A fitted model's guesses for possibly hypothetical materials

- Ti4Rh5Pt (P4/mmm, No. 123): ML-r²SCAN elastic constant (C33) 297 GPa
- Hf2NiRhF6 (P2_1/c, No. 14): ML-r2SCAN+U elastic constant (C33) 123 GPa
- Nb4RhSb4 (I4/m, No. 87): ML-r²SCAN elastic constant (C33) 212 GPa
- Cu3Au2Al2 (C2/m, No. 12): ML-r²SCAN elastic constant (C33) 206 GPa
- Sn4NiW4 (I4/mmm, No. 139): ML-r²SCAN elastic constant (C33) 218 GPa
- K3OsH7 (Fmm2): ML-r²SCAN elastic constant (C33) 43 GPa
- KSbO2 (Pbcm, No. 57): ML-r²SCAN elastic constant (C33) 124 GPa
- CaCoRhSi2 (I-4m2, No. 119): ML-r²SCAN elastic constant (C33) 184 GPa
- La3Mg11 (P3m1, No. 156): ML-r²SCAN elastic constant (C33) 76 GPa
- Sr8AgPt2 (C2/m, No. 12): ML-r²SCAN elastic constant (C33) 33 GPa
- SrMnRhAs2 (I-4m2, No. 119): ML-r²SCAN elastic constant (C33) 82 GPa
- ScFe2GaAl (I4mm): ML-r²SCAN elastic constant (C33) 185 GPa
- SrCaO3 (P4/mbm, No. 127): ML-r2SCAN+U elastic constant (C33) 182 GPa
- YNiIn2 (I4/mmm): ML-r²SCAN elastic constant (C33) 116 GPa
- YOsAl2 (Cmcm, No. 63): ML-r²SCAN elastic constant (C33) 151 GPa
- Y6IrP2S3 (C2/m, No. 12): ML-r²SCAN elastic constant (C33) 146 GPa